Surrogate-model predictions

[estimated HSE06] α-Al2O3, C_Al-Re_Al complex (remark: shallow levels aren't counted): transition level above valence band (0/-1) = 4.84 eV
[surrogate HSE06] zinc-blende GaAs, nearest-neighbor pair of W on the Ga site and Be substituting for Ga (remark: shallow levels aren't counted): +1/0 level, VBM-referenced = 0.65 eV
[surrogate HSE06] 2H-WS2, C-on-S substitution next to B occupying one W site (remark: shallow levels aren't counted): location of ε(0/-1) above the valence band edge = 0.46 eV
[ML-HSE06] m-ZrO2, Li interstitial paired with a N interstitial (remark: shallow levels aren't counted): thermodynamic charge transition level (+4/+3) from the valence band = 1 eV
[ML-HSE06] alpha-quartz GeO2 [P3121], missing germanium atom paired with an extra, interstitial oxygen atom (remark: shallow levels aren't counted): position of the -3/-4 level above the VBM = 5.36 eV
[estimated HSE06] hexagonal La2O3, K_La-C_i complex (remark: shallow levels aren't counted): energy of the -2/-3 transition above the valence band top = 3.98 eV
[estimated HSE06] diamond cubic Si [Fd-3m], Se_Si-Na_i pair (remark: shallow levels aren't counted): +2/+1 level, VBM-referenced = 0.21 eV
[ML-HSE06] zinc-blende SiGe [F-43m], Re_Ge-V_Ge pair, an ordered alloy (remark: shallow levels aren't counted): energy of the 0/-1 transition above the valence band top = 0.77 eV
[ML-estimated HSE06] rutile TiO2, Ga on O's site next to interstitial K (remark: shallow levels aren't counted): thermodynamic charge transition level (+4/+2) from the valence band = 2.28 eV
[estimated HSE06] bixbyite In2O3 [Ia-3], Re_In substitution paired with an In vacancy (remark: shallow levels aren't counted): +1/0 level, VBM-referenced = 1.9 eV
[ML-estimated HSE06] ferroelectric orthorhombic HfO2, complex of a Ti atom occupying a Hf site and substitutional W on the Hf sublattice (remark: shallow levels aren't counted): ε(0/-1) referenced to the valence band edge = 3.77 eV
[ML-predicted HSE06] quartz (SiO2) [P3221], Te at a site normally held by O and a single Na atom replacing Si on neighbouring sites (remark: shallow levels aren't counted): transition level for +1/-1 relative to the VBM = 2.99 eV
[ML-HSE06] cubic BN, substitutional Ga on the B site directly beside Na substituting for B (remark: shallow levels aren't counted): transition level above valence band (-1/-2) = 2.3 eV
[estimated HSE06] zinc-blende ZnTe, Mg at a site normally held by Zn and a single Cu interstitial side by side (remark: shallow levels aren't counted): ε(+1/-1) − E_V = 1.94 eV
[ML-HSE06] 4H-SiC, 1NN complex of an extra Fe atom between lattice sites with an extra N atom between lattice sites (remark: shallow levels aren't counted): transition level above valence band (+1/0) = 1.74 eV
[estimated HSE06] beta-Ga2O3 [C2/m], single Fe atom replacing Ga adjacent to the Al-on-Ga substitution (remark: shallow levels aren't counted): transition level above valence band (+1/0) = 0.67 eV
[ML-estimated HSE06] wurtzite GaN, F on N's site next to Nb on Ga's site (remark: shallow levels aren't counted): transition level above valence band (+3/+2) = 1.29 eV
[estimated HSE06] wurtzite AlN, Si replacing an Al atom beside Na substituting for Al (remark: shallow levels aren't counted): energy of the +2/+1 transition above the valence band top = 0.02 eV
[ML-HSE06] alpha-SnO [P4/nmm], La_Sn substitution next to yttrium replacing a tin atom (remark: shallow levels aren't counted): ε(+2/0) above the valence band maximum = 0.16 eV
[ML-estimated HSE06] CaF2 [Fm-3m], C_F-S_F complex (remark: shallow levels aren't counted): +2/+1 thermodynamic level (from VBM) = 4.74 eV
[ML-predicted HSE06] rhombohedral LaAlO3, F on O's site next to Na on La's site (remark: shallow levels aren't counted): location of ε(+1/0) above the valence band edge = 0.27 eV
[ML-estimated HSE06] zinc-blende ZnS [F-43m], Al_Zn-La_Zn pair (remark: shallow levels aren't counted): transition level for +2/0 relative to the VBM = 3.33 eV
[estimated HSE06] cuprite Cu2O, Cl occupying one O site paired with F substituting for O at nearest-neighbour distance (remark: shallow levels aren't counted): position of the +2/0 level above the VBM = 0.5 eV
[ML-HSE06] beta-Si3N4 [P63/m], Si vacancy beside the N vacancy (remark: shallow levels aren't counted): 0/-1 thermodynamic level (from VBM) = 1.26 eV